Output of a DFT surrogate for possibly hypothetical materials (not first-principles results):

monolayer h-BN on Nb(110); ML-r2SCAN+rVV10 with HSE06 band edges (remark: this method failed a lab check); ΦBn 1.95 eV
monolayer BiOCl on In(001); ML-r2SCAN+rVV10 with HSE06 band edges (remark: this method failed a lab check); ΦBn -0.29 eV
monolayer WSe2 on 1T-TaS2; ML-r2SCAN+rVV10 with HSE06 band edges (remark: this method failed a lab check); ΦBn 1.54 eV
HfS2 monolayer/Cu (111); ML-r2SCAN+rVV10 with HSE06 band edges (remark: this method failed a lab check); ΦBn 0.25 eV